compound	space group	theory	average electron effective mass [m₀]
C₂₀H₂₄Cl₆Sn₂	Cc, no. 9	ML-r²SCAN+rVV10	3.8